compound & space group & functional & result \\
\hline
GeSbTe2 & Pmmm & ML-r2SCAN+rVV10 & transverse sound speed 1.77 km/s \\
In$_{11}$PdY & C2/m & ML-r²SCAN & interband ε2 (1.5 eV) 44.8 \\